Q: What does ML-HSE06 with spin–orbit coupling give for the MgS₁₋ₓSeₓ (x = 0.4375)/InₓGa₁₋ₓP (x = 0.8125) interface, strained to InP (110) (remark: this method failed a lab check)?
A: The electron barrier from the first layer into the second is -0.79 eV.

Q: What does ML-HSE06 with spin–orbit coupling give for In0.1875Al0.75Ga0.0625As/GaAs0.625P0.375 on GaAs(001) (remark: this method failed a lab check)?
A: The electron barrier from the first layer into the second is 0.03 eV.

Task: estimate the ML-HSE06 with spin–orbit coupling result for the InAs/In₀.₃₇₅Al₀.₆₂₅As₀.₈₇₅Sb₀.₁₂₅ interface, strained to InP (001) (remark: this method failed a lab check).
Answer: electron barrier from the first layer into the second 0.84 eV

Q: What does ML-HSE06 with spin–orbit coupling give for the In₀.₁₈₇₅Al₀.₈₁₂₅As₀.₁₂₅P₀.₈₇₅/InₓAl₁₋ₓP (x = 0.25) interface, strained to GaAs (001) (remark: this method failed a lab check)?
A: The electron barrier from the first layer into the second is 0.02 eV.

Task: estimate the ML-HSE06 with spin–orbit coupling result for the GaP₁₋ₓSbₓ (x = 0.3125)/GaAs interface, strained to Al₀.₆₂₅Ga₀.₃₇₅P (001) (remark: this method failed a lab check).
Answer: electron barrier from the first layer into the second 0.07 eV

Q: What does ML-HSE06 with spin–orbit coupling give for the In₀.₀₆₂₅Al₀.₁₈₇₅Ga₀.₇₅N/Mg₀.₁₂₅Cd₀.₁₂₅Zn₀.₇₅O interface, strained to In₀.₁₈₇₅Ga₀.₈₁₂₅N (0001) (remark: this method failed a lab check)?
A: The electron barrier from the first layer into the second is -0.49 eV.

Q: What does ML-HSE06 with spin–orbit coupling give for Al0.0625Ga0.9375Sb/In0.125Ga0.875Sb on InP(001) (remark: this method failed a lab check)?
A: The electron barrier from the first layer into the second is -0.10 eV.

Task: estimate the ML-HSE06 with spin–orbit coupling result for the InP/AlAs₁₋ₓPₓ (x = 0.0625) interface, strained to GaAs (001) (remark: this method failed a lab check).
Answer: electron barrier from the first layer into the second 0.29 eV

Q: What does ML-HSE06 with spin–orbit coupling give for Hg0.0625Mg0.9375Se/In0.125Al0.875As on InP(001) (remark: this method failed a lab check)?
A: The electron barrier from the first layer into the second is 0.06 eV.

Task: estimate the ML-HSE06 with spin–orbit coupling result for Al0.0625Ga0.9375As0.4375Sb0.5625/InAs0.25P0.75 on GaAs(110) (remark: this method failed a lab check).
Answer: electron barrier from the first layer into the second -0.27 eV

Q: What does ML-HSE06 with spin–orbit coupling give for the AlₓGa₁₋ₓSb (x = 0.4375)/GaAs₁₋ₓSbₓ (x = 0.6875) interface, strained to GaSb (001) (remark: this method failed a lab check)?
A: The electron barrier from the first layer into the second is -0.70 eV.

Task: estimate the ML-HSE06 with spin–orbit coupling result for the Ge/In₀.₆₂₅Al₀.₂₅Ga₀.₁₂₅P interface, strained to GaAs (110) (remark: this method failed a lab check).
Answer: electron barrier from the first layer into the second 0.27 eV

Q: What does ML-HSE06 with spin–orbit coupling give for the HgS/AlAs₁₋ₓPₓ (x = 0.8125) interface, strained to AlP₀.₇₅Sb₀.₂₅ (001) (remark: this method failed a lab check)?
A: The electron barrier from the first layer into the second is 1.07 eV.

Q: What does ML-HSE06 with spin–orbit coupling give for In0.4375Ga0.5625Sb/Al0.9375Ga0.0625Sb on In0.125Al0.875Sb(001) (remark: this method failed a lab check)?
A: The electron barrier from the first layer into the second is 0.67 eV.

Task: estimate the ML-HSE06 with spin–orbit coupling result for the Al₀.₃₁₂₅Ga₀.₆₈₇₅As₀.₇₅Sb₀.₂₅/Ge interface, strained to In₀.₂₃₂₅Ga₀.₇₆₇₅As (001) (remark: this method failed a lab check).
Answer: electron barrier from the first layer into the second -0.32 eV

Q: What does ML-HSE06 with spin–orbit coupling give for the AlₓGa₁₋ₓSb (x = 0.1875)/InAs interface, strained to GaSb (001) (remark: this method failed a lab check)?
A: The electron barrier from the first layer into the second is -1.04 eV.